These calculated values have been blurred a little, so none is exact

wurtzite AlN (P63mc), C on N's site next to interstitial H | approximate hybrid DFT (HSE06) | transition level above valence band (0/-2) 4.47 eV
α-quartz GeO2 (P3121), B on Ge's site | approximate hybrid DFT (HSE06) | transition level above valence band (0/-1) 2.34 eV
4H-carborundum (P63mc, #186), Cl_C-Ti_Si associate | approximate hybrid DFT (HSE06) | transition level above valence band (+3/+2) 1.65 eV
gallium(III) nitride, Fe_Ga-Zn_Ga associate | approximate hybrid DFT (HSE06) | transition level above valence band (0/-1) 0.81 eV
ordered Hf0.5Zr0.5O2 (Pc, #7), Mg_Hf-Sc_Hf associate, alloy with ordered site occupancy | approximate hybrid DFT (HSE06) | transition level above valence band (-1/-3) 1.57 eV
beta-trisilicon tetranitride, Ge_Si-Si_N associate | approximate hybrid DFT (HSE06) (remark: Ge_Si–Si_N(+1) can rearrange into a lower defect; the host may rearrange around Ge_Si–Si_N(+1); Ge_Si–Si_N can rearrange into a lower defect) | transition level above valence band (+2/+1) 1.36 eV
monoclinic ZrO2 (P21/c), La on Zr's site next to Ti on Zr's site | approximate hybrid DFT (HSE06) (remark: the host may rearrange around La_Zr–Ti_Zr(+1); the host may rearrange around La_Zr–Ti_Zr(+2)) | transition level above valence band (+2/+1) 0.07 eV
monoclinic gallia, In_Ga-Li_Ga associate | approximate hybrid DFT (HSE06) (remark: the host may rearrange around In_Ga–Li_Ga(+1)) | transition level above valence band (+1/0) 0.82 eV